Machine-learning estimates for possibly hypothetical materials

Compound, Method, Remark, Ideal work of separation (W_sep) [J m⁻²]
cubic MgSe2(110)/hexagonal WSe2(0001) interface, ML-r2SCAN+rVV10, this method failed a lab check, 0.25
"hexagonal BaAgSb(10-10)/tetragonal Mo2N(100) interface, coincidence cell 2", ML-r2SCAN+rVV10, this method failed a lab check, 1.39
cubic NdSb(100)/tetragonal CdGeAs2(110) interface, ML-r2SCAN+rVV10, this method failed a lab check, 0.69
cubic LiBr(100)/tetragonal SnO2(101) interface, ML-r2SCAN+rVV10, this method failed a lab check, 0.80